Estimates, from a fitted model

# ML-estimated elastic constant C11 [gigapascals]; ML-estimated melting temperature [K]
Al$_8$NdYb$_4$, 139 1429
Ba3P7, 73 1415
Hg$_{20}$K$_3$ (space group Pm$\bar{3}$n, No. 223), 38.7 403
Ca0.12Zr3Mn1.8225Al1.98Co0.6075Cu0.47O12, 303 1853
YCo2B2C, 307 1937
Mn$_{2.43}$Fe$_{0.47}$Ba$_{0.006}$Ca$_{0.114}$Al$_{1.98}$Si$_3$O$_{12}$, 306 1699
F$_{18}$Li$_2$P$_2$Zn$_3$, 66 681
Na$_{0.6}$Co$_{0.9}$Mn$_{0.1}$O$_2$, 166 1250
ZrTiV, 132 1600
Mo$_{0.825}$Hf$_{0.175}$, 352 2534
Cs$_{0.15}$K$_{0.85}$F, 61 1065
NiIn$_2$O$_4$, 235 2030
TeN$_2$, 38.9 560
K$_2$CdFe, 21.7 608
FeCaSbP$_2$O$_7$, 131 1185
Al$_{0.8}$Ni$_{6.32}$Se$_{0.0704}$W$_{0.8096}$, 283 1601
Re$_{0.52}$Pt$_{0.48}$, 583 2581
Hg3WO6, 143 1005
Pt$_{54}$Al$_{23}$Mn$_{23}$, 242 1695
Ca$_{0.75}$Ag$_{0.25}$, 36.6 851
ReFeZnO$_6$, 190 1205
Co$_{0.96}$Mn$_{0.04}$O$_2$H$_2$, 126 887
selenium(VI) fluoride, 8.9 154
NbInS$_4$, 80 1234